Estimates, from a fitted model

Columns: ML-estimated Debye temperature [K]; ML-estimated coefficient of linear thermal expansion [ppm/K]; ML-estimated heat conductivity [W/(m K)]; ML-estimated enthalpy of formation from the elements [eV/atom]
Ti5Ge2Te3 = 303, 13, 2.7, -0.75
ZrGe3Pd = 329, 12, 12, -0.62
W2C4O = 503, 5.2, 30, -0.34
PrGe2Br11 = 131, 28, 0.54, -1.1
V0.47Ta0.53 = 271, 7.4, 30, -0.04
La0.3Ho0.7 = 166, 10, 9, -0.06
orthorhombic Cs2BaGe (Pmmn) = 109, 31, 0.58, -0.38
Pd2Cr3Si3 = 418, 13, 6.4, -0.38
Sr2ErIrO6 = 396, 9, 2.6, -2.7
MnOs4As12 = 345, 8, 4.9, -0.27
orthorhombic K3VTe4 (Pnma) = 127, 33, 0.75, -0.8
hexagonal Ti0.4Zr0.6B1.97 (P6/mmm) = 1007, 6.4, 100, -1.1
Sr0.1Mn0.9Re2O8 = 250, 12, 2.5, -1.8
cubic ZnCoNi (Fm-3m) = 374, 15, 45, -0.14
Rb2Ti2Sb2O = 172, 21, 1.5, -1.2
AsCaPr = 261, 14, 3.3, -1.1